Properties predicted by machine learning for real and hypothetical materials (not calculations).

## dimolybdenum carbide on O-terminated diamond(110)
ML-r2SCAN with HSE06 band edges results
remark: this method failed a lab check
electron barrier height: 3.50 eV

## ytterbium on diamond(111)
ML-r2SCAN with HSE06 band edges results
remark: this method failed a lab check
electron barrier height: 4.05 eV

## HfC on SiGe(110)
ML-r2SCAN with HSE06 band edges results
remark: this method failed a lab check
electron barrier height: 0.61 eV

## Nb3Te on ZnS(001)
ML-r2SCAN with HSE06 band edges results
remark: this method failed a lab check
electron barrier height: 1.22 eV

## Er$_{5}$Si$_{3}$ on silicon(001)
ML-r2SCAN with HSE06 band edges results
remark: this method failed a lab check; 4f levels left out
electron barrier height: 0.20 eV

## cobalt aluminide on zinc oxide (10$\bar{1}$0)
ML-r2SCAN with HSE06 band edges results
remark: this method failed a lab check
electron barrier height: -0.25 eV

## platinum monogermanide on aluminum nitride (10$\bar{1}$0)
ML-r2SCAN with HSE06 band edges results
remark: this method failed a lab check
electron barrier height: 2.93 eV

## NiAs2 on diamond(111)
ML-r2SCAN with HSE06 band edges results
remark: this method failed a lab check
electron barrier height: 4.10 eV

## Pt2Ge on AlN(0001)
ML-r2SCAN with HSE06 band edges results
remark: this method failed a lab check
electron barrier height: 3.07 eV

## hafnium diboride on zinc oxide (0001)
ML-r2SCAN with HSE06 band edges results
remark: this method failed a lab check
electron barrier height: -0.59 eV

## Ni$_{3}$Sn$_{4}$ on silicon(110), with interfacial S
ML-r2SCAN with HSE06 band edges results
remark: this method failed a lab check
electron barrier height: 0.46 eV

## ZrBi on aluminum nitride (10$\bar{1}$0)
ML-r2SCAN with HSE06 band edges results
remark: this method failed a lab check
electron barrier height: 2.27 eV

## CoSi on AlGaN2(0001)
ML-r2SCAN with HSE06 band edges results
remark: this method failed a lab check
electron barrier height: 1.66 eV

## PdCu3 on ZnO(0001)
ML-r2SCAN with HSE06 band edges results
remark: this method failed a lab check
electron barrier height: 0.45 eV

## Ti$_{3}$Cu$_{4}$ on gallium nitride (0001)
ML-r2SCAN with HSE06 band edges results
remark: this method failed a lab check
electron barrier height: 0.66 eV

## Pt3Si on CdTe(001)
ML-r2SCAN with HSE06 band edges results
remark: this method failed a lab check
electron barrier height: 0.49 eV

## VCoSi on 3C-SiC(001)
ML-r2SCAN with HSE06 band edges results
remark: this method failed a lab check
electron barrier height: 0.40 eV

## ZrPt3 on ZnO(0001)
ML-r2SCAN with HSE06 band edges results
remark: this method failed a lab check
electron barrier height: -0.51 eV

## copper dialuminide on zinc oxide (0001)
ML-r2SCAN with HSE06 band edges results
remark: this method failed a lab check
electron barrier height: -0.76 eV

## ScGa2 on In2AsP(001)
ML-r2SCAN with HSE06 band edges results
remark: this method failed a lab check
electron barrier height: -0.20 eV

## titanium hydride on aluminum arsenide (001)
ML-r2SCAN with HSE06 band edges results
remark: this method failed a lab check
electron barrier height: 0.69 eV

## CuAl2 on Si(001), with segregated Mo
ML-r2SCAN with HSE06 band edges results
remark: this method failed a lab check
electron barrier height: 0.49 eV

## IrGa on 3C-SiC(110)
ML-r2SCAN with HSE06 band edges results
remark: this method failed a lab check
electron barrier height: 0.72 eV

## LaOs$_{2}$ on SiGe(110)
ML-r2SCAN with HSE06 band edges results
remark: this method failed a lab check
electron barrier height: 0.65 eV